Q: What does ML-r2SCAN give for triclinic CrGe₂Rh₃Se₈ (space group #2)?
A: The estimated least direct gap is 0.5 eV.

Task: estimate the ML-HSE06+D3 result for Al2Cd3SiHg3Te7 (space group I-42d).
Answer: estimated least direct gap 1.1 eV